## HfSiS/zirconium disulfide monolayer junction
ML-r²SCAN+rVV10 with HSE06 band edges results
remark: this method failed a lab check
electron barrier: 0.3 eV

## a-Si₀.₈₉Ca₀.₁₁O₁.₈₉
ML-r²SCAN results
remark: a learned potential made the glass
static dielectric constant: 4.8

## Pt3Zn8 in Pbam
ML-r²SCAN results
plasma frequency: 5.7 eV

## Sr₂Li₃H₇ in I4/mmm, #139
ML-HSE results
estimated band gap: 3.4 eV

## PaTcSn in P-1
ML-r²SCAN results
shear modulus: 41 GPa

## WSi₂O₇ in C2, #5
ML-r²SCAN results
remark: without LO-TO splitting
highest zone-center phonon: 1177 cm-1

## Sc4Zn7FeIr9 in Im-3m
ML-r²SCAN results
estimated band gap: 0.0 eV

## In₀.₁₂₅Al₀.₆₈₇₅Ga₀.₁₈₇₅P–Ga₀.₈₇₅In₀.₁₂₅As heterointerface grown on In₀.₂₅Ga₀.₇₅P(001)
ML-HSE06 with spin–orbit coupling results
remark: this method failed a lab check
electron barrier from the first layer into the second: 0.0 eV

## ScGa₃O₆ in P31m, #157, neutral missing oxygen atom, O-rich
ML-r²SCAN results
formation energy: 4.5 eV

## SrCu2SnSeS3 in P1
ML-r²SCAN+rVV10 results
hole mass: 0.9 m_e

## nickel(111) bonded to barium tungstate (001) (scheelite type)
ML-r²SCAN+rVV10 with HSE06 band edges results
electron barrier: 2.1 eV

## V(PO4)F in C2/c
ML-r²SCAN+U results
remark: without LO-TO splitting
highest zone-center phonon: 1129 cm-1

## N₉H₉F₃ in Pnc2, #30
ML-r²SCAN+rVV10 results
bulk modulus: 22 GPa

## GaSb₀.₃₁₂₅As₀.₆₈₇₅–InP₀.₃₇₅As₀.₆₂₅ heterointerface grown on Al₀.₃₇₅Ga₀.₆₂₅P(001)
ML-HSE06 with spin–orbit coupling results
remark: this method failed a lab check
hole barrier from the first layer into the second: 0.4 eV

## Sr₃GeSe₃S in P1, #1, selenium vacancy (v_{Se}) diffusion, ion charge: 2, path: the easiest
ML-r²SCAN on a learned potential's paths results
migration barrier: 1.1 eV

## MgB₇ in Imma, #74, interstitial tin atom
an ML model of the study of a defect (r²SCAN, against HSE06's band edges) results
remark: further charges may be stable
defect's formation energy in mid-gap, under the growth that favours it: 5.2 eV

## PtAsSe in P2₁3, #198
ML-r²SCAN results
formation energy: -0.4 eV/atom

## amorphous Al38Si30Y26Ti6 oxide
ML-r²SCAN results
remark: a learned potential made the glass
formation energy: -3.3 eV/atom

## potassium niobate–Ba₀.₅Pb₀.₅Sn₀.₅Ti₀.₅O₃ heterointerface grown on SrTiO₃(001)
an ML model of a dielectric-dependent hybrid with spin–orbit coupling results
remark: this method failed a lab check
hole barrier from the first layer into the second: -0.6 eV

## HfSiS/WSSe monolayer (S side down) junction
ML-r²SCAN+rVV10 results
unrelaxed work of separation: 0.3 J/m²

## AlZn₂PN₄ in I-42m, #121
ML-r²SCANh results
estimated band gap: 3.9 eV

## ordered Sc₄In₀.₂₅Ga₀.₇₅Ir₃ in I4mm, #107
ML-r²SCAN results
plasma frequency: 2.3 eV

## Al₀.₃₇₅Ga₀.₆₂₅As₀.₃₁₂₅P₀.₃₇₅Sb₀.₃₁₂₅–zinc selenide heterointerface grown on ZnSe(001)
ML-HSE06 with spin–orbit coupling results
remark: this method failed a lab check
hole barrier from the first layer into the second: 1.1 eV

## W₀.₇₅Ta₀.₂₁Y₀.₀₄ metallic glass
ML-r²SCAN results
remark: a learned potential made the glass
formation energy: 0.4 eV/atom

## a-Zn₀.₈In₀.₁₇Si₀.₀₃O₁.₁₁
ML-r²SCAN results
remark: a learned potential made the glass
static dielectric constant: 13

## Ba3Ge2Al6O16 in P21/c
ML-HSE results
estimated band gap: 5.8 eV

## La2OsSn4 in Amm2
ML-r²SCAN results
formation energy: -0.5 eV/atom

## P4₂/nmc zirconia(101)/Fm-3m magnesium silicide (111) interface
ML-r²SCAN+rVV10 results
remark: this method failed a lab check
work of separation: 0.8 J/m²

## Lu₆GaZn₃PO₁₂ in R3m, #160
ML-r²SCAN results
static dielectric constant: 14

## PdTe on AlGaN2(10-10)
ML-r²SCAN results
interface energy: 1.8 J/m²

## Ba2Y3MgNi2RuAu in Imm2
ML-r²SCAN results
formation energy: -0.3 eV/atom

## Mg8CuPd2 in C2/m
ML-r²SCAN results
formation energy: -0.3 eV/atom